{"compound": "SrIr2AlS", "space_group": "I4mm", "method": "ML-r²SCAN", "total DOS at the Fermi energy calculated with SOC [per eV per atom]": 0.404}
{"compound": "Ba₆MgGa₄Sn₂Sb₁₀", "space_group": "Cmmm", "method": "ML-r2SCAN+rVV10", "total DOS at the Fermi energy calculated with SOC [per eV per atom]": 0.169}
{"compound": "Cr2NiTa", "space_group": "P1", "method": "ML-r²SCAN", "total DOS at the Fermi energy calculated with SOC [per eV per atom]": 0.638}
{"compound": "Ir₆In₂Sn₃B₂", "space_group": "P-3m1", "method": "ML-r²SCAN", "total DOS at the Fermi energy calculated with SOC [per eV per atom]": 0.334}
{"compound": "TiRh₃Ga₂", "space_group": "Pmmn", "method": "ML-r²SCAN", "total DOS at the Fermi energy calculated with SOC [per eV per atom]": 0.427}
{"compound": "MgNPd₄", "space_group": "C2/m", "method": "ML-r²SCAN", "total DOS at the Fermi energy calculated with SOC [per eV per atom]": 0.521}
{"compound": "Cr₂Co", "space_group": "I4/mcm", "method": "ML-r²SCAN", "total DOS at the Fermi energy calculated with SOC [per eV per atom]": 0.87}
{"compound": "Hf₃Ta₃Bi₄Se₁₂", "space_group": "P6₃/mcm", "method": "ML-r2SCAN+rVV10", "total DOS at the Fermi energy calculated with SOC [per eV per atom]": 0.321}
{"compound": "HfMn₇Al₂Ni₈", "space_group": "C2/m", "method": "ML-r²SCAN", "total DOS at the Fermi energy calculated with SOC [per eV per atom]": 0.482}
{"compound": "Ca₃SbAs₂", "space_group": "P-62m", "method": "ML-r2SCAN+rVV10", "total DOS at the Fermi energy calculated with SOC [per eV per atom]": 0.188}
{"compound": "Au₇Zn₃", "space_group": "P-3c1", "method": "ML-r²SCAN", "total DOS at the Fermi energy calculated with SOC [per eV per atom]": 0.264}
{"compound": "Ir₅Ga₄Sn", "space_group": "P4/mmm", "method": "ML-r²SCAN", "total DOS at the Fermi energy calculated with SOC [per eV per atom]": 0.256}